The numbers that follow are not calculations or measurements: all are machine-learned estimates of what the specified method would give. Some random noise has been added.

If ML-estimated HSE06 is used for the (Nb_{Ti}–Cl_{i}) defect complex in antiferrodistortive SrTiO3, the resulting binding energy of the complex (neutral defects, energy released on pairing) is 3.38 eV.
In the ML-estimated r2SCAN description of Cu (111)/BaO-ended BaZrO3 (001) with an amount of Al equivalent to 0.10 ML between film and substrate (remark: not checked against measurements), the relaxed work of separation (impurity left on the energetically preferred surface) is 1.3 J m-2.
[ML-estimated r2SCAN] The segregation energy (best interface site versus semiconductor bulk, negative values favour pile-up) for the Ga_Si substitutional defect at the interface of TaSi2 on SiGe (110) (remark: an idealized interface) is -0.3 eV.
Note on a layer of Mo (110) on a substrate of ZrN (110) with 0.58 ML of Cl sandwiched between them (remark: not checked against measurements): work of separation (relaxed, with the impurity staying on whichever surface gives the lower energy) with ML-estimated r2SCAN is 0.5 J m-2.
For the relaxed film-substrate work of separation of an interface holding a sheet density of 3.1e14 Si atoms per cm² between Rh (111) and IrO2 (101) (remark: not checked against measurements), ML-estimated r2SCAN yields 1.79 J m-2.
Based on ML-estimated HSE06, the binding energy Eb (neutral pair from neutral constituents, energy released on pairing) for the Sc_Si-Ba_Si associate in Si-I is estimated at about 2.5 eV.
ML-estimated r2SCAN dopant segregation energy (best interface site relative to the semiconductor interior, negative if the interface is preferred) for Pt3Si (cementite type) on SiGe (100) with one Ni atom in an interstitial position at the interface (remark: an idealized interface): -0.97 eV.
Modelling an overlayer of Os (0001) on WO3 (001) with N at 0.88 monolayer coverage at the buried interface (remark: this method failed a lab check: a work of adhesion's change between two substrates) with ML-estimated r2SCAN+rVV10, one finds that the work of adhesion (energy per area to part the interface into relaxed surfaces, leaving the impurity where the energy is lower) is 0.5 J m-2.
Property: interfacial work of separation (both surfaces relaxed, impurity retained by the one that binds it more strongly); system: Re (0001)/Mo2C (111) with 8.2 Mg atoms per square nanometre between film and substrate (remark: this method has passed no lab check, and failed one on pairs that react); ML-estimated r2SCAN+rVV10 value: about 3.0 J m-2.
Note that the ML-estimated r2SCAN relaxed work of adhesion for Nb2O5 (110) coated with Os (0001), with Si at 0.67 monolayer coverage at the boundary (remark: not checked against measurements) is about 0.87 J m-2.
If you need the best-site segregation energy for the Cr_i defect sitting between the Cr3Si film and the Si (100) surface (remark: an idealized interface), ML-estimated r2SCAN gives about -2.1 eV.
With exchange and correlation described by ML-estimated r2SCAN+rVV10, the work of separation after relaxation for tetragonal zirconia-structured ZrO2 (001) coated with Sn (100), with O impurities at 1.2e15 cm⁻² at the boundary (remark: this method failed a lab check: a work of adhesion's change between two substrates) is 0.9 J m-2.
If ML-estimated HSE06 is used for the Al_i-Sb_O complex in theta-Al2O3, the resulting binding energy of the complex for neutral pair from neutral constituents (positive = bound) is 3.7 eV.
Using ML-estimated r2SCAN, we find that the segregation energy (final minus initial energy as the dopant leaves the semiconductor interior for the best interface site) for TiGe2 on Ge (111) with an extra Nb atom between lattice sites at the interface (remark: an idealized interface) is -2.36 eV.
For an interface holding 5.4e14 N atoms per square centimetre between Ag (111) and tetragonal zirconia-structured ZrO2 (001) (remark: not checked against measurements), we find the ML-estimated r2SCAN relaxed work of separation to be 0.1 J m-2.
Using ML-estimated HSE06, we find that the E_bind for neutral pair from neutral constituents (> 0 is attractive) for a nearest-neighbor Pd_Mo–Zrᵢ pair in molybdenite (moly disulfide) (#194) is 1.9 eV.
Within ML-estimated r2SCAN+rVV10, the work of separation (relaxed, with the impurity staying on whichever surface gives the lower energy) for Ru (0001) deposited over 9.3e14 atoms/cm² of Cl on B-ended VB2 (0001) (remark: this method has passed no lab check, and failed one on pairs that react) comes to 0.51 J m-2.
For the relaxed separation work (lower of the values for leaving the impurity on the film or on the substrate) of Ru (0001) bonded to LaAlO3 (10-10) with 7.9e14 atoms/cm² of S in between (remark: this method failed a lab check: a work of adhesion's change between two substrates), ML-estimated r2SCAN+rVV10 yields about 0.50 J m-2.
